# Properties predicted by machine learning

Compound & Method & Interface dipole [eV] \\
\hline
film of NiSb2(010) on SrO(100) & ML-r2SCAN+rVV10 & 1.62 \\
film of cubic SrZrO3(110) on YOF(0001) & ML-r2SCAN+rVV10 & 0.02 \\
film of SiGe(110) on AlGaP2(010) [Pmc2_1] [wurtzite (10-10)] & ML-r2SCAN+rVV10 & 0.30 \\
film of Zn(0001) on AlF3(01-12) & ML-r2SCAN+rVV10 & 0.02 \\
film of LuN(100) on Ca3SnO(100) & ML-r2SCAN+rVV10 & 0.74 \\
film of NbP(001) on SnSe2(0001) & ML-r2SCAN+rVV10 & -1.18 \\
film of LuVO4(110) on RbNdS2(10-14) & ML-r2SCAN+rVV10 & 0.84 \\
I-42m NiSi3P4(102) on R-3m RbDyO2(0001), fit 2 & ML-r2SCAN+rVV10 & 3.67 \\
Cmc21 Si2N2O(110) on Cmm2 V2MoO8(010) & ML-r2SCAN+rVV10 & -0.17 \\
film of Hf(0001) on trigonal Si3N4(10-10) & ML-r2SCAN+rVV10 & 0.03 \\
film of AlAs(110) on P2O5(100) & ML-r2SCAN+rVV10 & 0.70 \\
film of MgPd(111) on LuTaO4(010) & ML-r2SCAN+rVV10 & 0.36 \\
I4/mmm WSi2(001) on P21/m HfSe3(10-1), fit 2 & ML-r2SCAN+rVV10 & -0.47 \\
F-43m AlAs(100) on Fd-3m CoAl2O4(110) & ML-r2SCAN+rVV10 & 0.64 \\
film of CdBr2(0001) [4H polytype] on MgSiN2(100) & ML-r2SCAN+rVV10 & -0.19 \\
film of IrO2(110) on orthorhombic SrZrO3(010) & ML-r2SCAN+rVV10 & 1.63 \\
film of Ba3P4(100) on CaO(100) & ML-r2SCAN+rVV10 & 1.22 \\
film of CaAgAs(0001) on NaF(100) & ML-r2SCAN+rVV10 & 1.25 \\
film of PtF4(010) on ScPO4(110) & ML-r2SCAN+rVV10 & 2.15 \\
P-3m1 ZrS2(0001) on R-3m GaGeTe(0001) & ML-r2SCAN+rVV10 & 0.69 \\
I41/a ZrGeO4(001) on Cmc21 K2Se3(100) & ML-r2SCAN+rVV10 & 0.28 \\
film of Sr2Ge(010) on MgB4(001), fit 3 & ML-r2SCAN+rVV10 & -1.89 \\
Pa-3 RuSe2(100) on Fm-3m Tl2PtCl6(100) & ML-r2SCAN+rVV10 & 0.30 \\
film of AlInN2(010) [wurtzite (10-10)] on RuSi(100) & ML-r2SCAN+rVV10 & -0.59 \\
P-3m1 BaMg2Sb2(0001) on Imma Zn2SnO4(001) [spinel (100)] & ML-r2SCAN+rVV10 & -0.06 \\
Fm-3m Al(111) on P3121 AlAsO4(0001) & ML-r2SCAN+rVV10 & -0.63 \\
film of AlF3(01-12) on CaF2(111) & ML-r2SCAN+rVV10 & 2.65 \\
film of TaIr3(110) on GaAs(100), fit 2 & ML-r2SCAN+rVV10 & -0.72 \\
P213 FeSi(110) on P21/m HfSe3(001) & ML-r2SCAN+rVV10 & 0.21 \\
film of SrTe(100) on SnSe(100) [Pnma] & ML-r2SCAN+rVV10 & -0.32 \\
film of RuAl2(001) on MgSiAs2(100) & ML-r2SCAN+rVV10 & -0.16 \\
P-6c2 BaTiSi3O9(0001) on P42/mnm SnO2(101) & ML-r2SCAN+rVV10 & -0.53 \\